Surrogate-model predictions

The Mg_La-Mo_Al pair in rhombohedral perovskite LaAlO3 was studied in ML-predicted HSE06, where its binding energy for Mg_La(-1) + Mo_Al(-1) → Mg_La–Mo_Al(-2) equals 0.2 eV.
A complex of a Re_Ga substitution and a Te atom occupying an O site in beta-Ga2O3 in C2/m was studied in ML-HSE06, where its reaction energy gain for Re_Ga(+1) + Te_O(0) → Re_Ga–Te_O(+1) equals 0.2 eV.
Within ML-predicted HSE06, the Li_Hf-S_O complex in monoclinic HfO2 is found to have a binding energy evaluated at mid-gap of 1.52 eV.
The Zn_O-Mn_i pair in wurtzite ZnO was studied in ML-estimated HSE06, where its fixed-charge binding energy (q = +2) equals 1.07 eV.
Within ML-predicted HSE06, substitutional Zr on the Ga site as a nearest neighbour of the B-on-Ga substitution in wurtzite GaN in P63mc is found to have a neutral-state association energy of 0.16 eV.
A nearest-neighbor pair of Zr substituting for B and As at a B site in zinc-blende BAs was studied in ML-HSE06, where its binding energy (positive if they attract) (As_B(+1) + Zr_B(+1) → As_B–Zr_B(+2)) equals -0.3 eV.
The Li_i-O_i complex in α-quartz SiO2 in P3221 was studied in ML-predicted HSE06, where its energy gain upon Li_i(+1) + O_i(-1) → Li_i–O_i(0) equals 1.67 eV.
Within ML-estimated HSE06, an interstitial Cu atom immediately neighbouring one Y atom in place of a host La atom in hexagonal La2O3 in P-3m1 is found to have a complex binding energy with E_F at the conduction band's bottom of 0.09 eV.
Within surrogate HSE06, the Ge_Al-Sn_Al pair in wurtzite AlN is found to have a binding energy, neutral complex from neutral partners of 1.58 eV.
Mg on Al's site next to Nb on Al's site in α-Al2O3 was studied in ML-HSE06, where its binding energy (positive if they attract) (Mg_Al(-1) + Nb_Al(0) → Mg_Al–Nb_Al(-1)) equals 0.09 eV.
A complex of a single Cr interstitial and P on the Si sublattice at nearest-neighbour separation in 3C-SiC was studied in surrogate HSE06, where its charge-conserving binding energy for P_Si(+1) + Cr_i(+1) → P_Si–Cr_i(+2) equals -0.3 eV.
Within ML-predicted HSE06, a missing Hf atom beside La replacing a Zr atom in Hf0.5Zr0.5O2 in hafnia's polar orthorhombic form, with Hf and Zr in alternate (001) planes is found to have a binding energy with the Fermi level at mid-gap of -0.1 eV.